Sr<sub>2</sub>CdP<sub>2</sub> in R3m | ML-HSE06+D3 | formation energy -1.0 eV per atom
Sr6GaSi2 in Immm | ML-r²SCAN | shear modulus 17 GPa
a-As<sub>14</sub>Ge<sub>8</sub>Se<sub>59</sub>Te<sub>19</sub> | ML-r2SCAN+D3 (remark: a learned potential made the glass) | estimated gap without tail states 1.4 eV
HfZr<sub>2</sub>Ni<sub>4</sub>Bi<sub>4</sub> in I-42m | ML-r²SCAN | formation energy -0.4 eV per atom
Na<sub>7</sub>TaSi<sub>2</sub>O<sub>10</sub> in I-4m2 | ML-HSE06 | electronic permittivity 2.5
La<sub>3</sub>MnGa<sub>3</sub> in C2/m | ML-r²SCAN | estimated band gap 0.0 eV
MgHgGe2As4 in I-4 | ML-r²SCAN | static dielectric constant 18
(010)-oriented Fe<sub>2</sub>VSe<sub>3</sub> surface in Cmcm | ML-RPBE | adsorption energy of COOH by RPBE 0.3 eV
Ba18Sc2In4O3 in P422 | ML-r²SCAN | plasma frequency 1.0 eV
a-B<sub>78</sub>H<sub>22</sub> (2.656 g/cm3) | ML-r2SCAN+rVV10 (remark: a learned potential made the glass) | formation energy 0.2 eV/atom
a-Ge<sub>32</sub>Fe<sub>20</sub>Te<sub>48</sub> | ML-r2SCAN+rVV10 (remark: a learned potential made the glass) | Young's modulus 32 GPa
Ba<sub>0.5</sub>Sr<sub>0.5</sub>Hf<sub>0.25</sub>Sn<sub>0.75</sub>O<sub>3</sub>/SrSnO<sub>3</sub> heterostructure on a (001) La<sub>0.5</sub>Bi<sub>0.5</sub>In<sub>0.5</sub>Lu<sub>0.5</sub>O<sub>3</sub> substrate | an ML model of a dielectric-dependent hybrid with spin–orbit coupling (remark: this method failed a lab check) | hole barrier from the first layer into the second 0.0 eV
RhTe<sub>2</sub> contact to 1L SnSe | ML-r2SCAN+rVV10 with HSE06 band edges (remark: this method failed a lab check) | electron barrier 1.3 eV
Y3Mg50Zr in P3m1, (20-21) surface | ML-r²SCAN | work function 3.7 eV
Ba2Pd7As24 in R-3 | ML-LDA | shear modulus 49 GPa
SrPtSb in I4<sub>1</sub>md | ML-r²SCAN | formation energy -1.1 eV per atom
B<sub>8</sub>Sb<sub>7</sub>P in F-43m | ML-HSE06 | estimated band gap 1.1 eV
Co<sub>2</sub>VIn in P4/mmm | ML-r²SCAN | estimated band gap 0.0 eV
Cr in Im-3m, dilute Mn solute | ML-r²SCAN | heat of solution from its element 0.3 eV
(110)-oriented BRhO<sub>3</sub> surface in Pna2<sub>1</sub> | ML-r²SCAN | ionization energy 6.1 eV
crystalline MoZn/amorphous Al<sub>2</sub>O<sub>3</sub> gate stack, with 7 O/nm² at the interface | ML-r²SCAN (remark: a learned potential made the glass) | unrelaxed work of separation 2.1 J/m²
a-Si<sub>16</sub>Ga<sub>25</sub>As<sub>6</sub>Sb<sub>53</sub> | an ML model of a learned potential | density 5.2 g/cm³
YAg<sub>4</sub>As in F-43m | ML-r²SCAN | formation energy -0.2 eV per atom
Ti<sub>3</sub>Nb<sub>2</sub>B<sub>6</sub> in Cmmm | ML-r²SCAN | shear modulus 217 GPa
Ru (0001)/CoSi (001) interface | ML-r2SCAN+rVV10 (remark: this method failed a lab check) | work of separation 4.4 J/m²
zirconium carbide in Fm-3m | ML-r²SCAN | phonon-limited resistivity at 300 K 18 μΩ cm
Li<sub>14</sub>ScTcSi<sub>4</sub>S<sub>20</sub> in I-4 | ML-GW (G0W0 from HSE06) | estimated band gap 2.6 eV
tetragonal BaTiO<sub>3</sub> (110)/SrO (100) interface | ML-r2SCAN+rVV10 (remark: this method failed a lab check) | work of separation 0.7 J/m²
Ag8Ru8O27 in P1 | ML-r²SCAN | estimated band gap 0.0 eV
vanadium(V) oxyfluoride in P1 | ML-r2SCAN+rVV10 | formation energy -2.9 eV per atom
(113)-oriented Hf<sub>2</sub>Ni<sub>3</sub>Hg surface in P4mm | ML-r²SCAN | work function 4.1 eV
Ir(001) on AlF3(01−12) (rhombohedral trifluoride structure) | ML-r2SCAN+rVV10 (remark: this method failed a lab check) | work of separation 0.5 J/m²